Values estimated by a neural network for possibly hypothetical materials:

[ML-r2SCAN+rVV10] Ti3VSnTe19 (P3): largest spin moment within a sphere = 2.03 μB